Machine-learning estimates, not calculations

Q: What does ML-predicted hybrid DFT (HSE06) give for Fe on Ti's site next to Re on Ti's site in anatase TiO2 (I41/amd) (remark: shallow levels aren't counted)?
A: The (+/2+) double donor level above the valence band is 2.71 eV.

Q: What does surrogate hybrid DFT (HSE06) give for Al on Cd's site next to Mo on Cd's site in zinc-blende CdTe (F-43m) (remark: shallow levels aren't counted)?
A: The (+/2+) double donor level above the valence band is 0.5 eV.

Task: estimate the surrogate hybrid DFT (HSE06) result for a S–Re defect pair (S_O–Re_Zr) in monoclinic ZrO2 (#14) (remark: shallow levels aren't counted).
Answer: (0/+) donor level above the valence band 3.59 eV

Q: What does ML-predicted hybrid DFT (HSE06) give for interstitial Ni next to interstitial vanadium (V, which isn't a vacancy) in rutile SnO2 (P42/mnm) (remark: shallow levels aren't counted)?
A: The (2+/3+) triple donor level above the valence band is 1.98 eV.

Task: estimate the surrogate hybrid DFT (HSE06) result for a Mg–B defect pair (Mg_Ge–B_Ge) in zincblende Si0.5Ge0.5 (#216) (an ordered alloy) (remark: shallow levels aren't counted).
Answer: (3-/-) transition level above the valence band 0.6 eV

Q: What does surrogate hybrid DFT (HSE06) give for W on Hf's site next to interstitial Hf in monoclinic HfO2 (P21/c) (remark: shallow levels aren't counted)?
A: The (2-/-) double acceptor level above the valence band is 5.05 eV.

Q: What does ML-predicted hybrid DFT (HSE06) give for a N–F defect pair (N_i–F_O) in A-type La2O3 (remark: shallow levels aren't counted)?
A: The (-/0) acceptor level above the valence band is 4.75 eV.

Q: What does ML-hybrid DFT (HSE06) give for a Co–C defect pair (Co_i–C_Ga) in gallium nitride (GaN) (remark: shallow levels aren't counted)?
A: The (0/+) donor level above the valence band is 2.86 eV.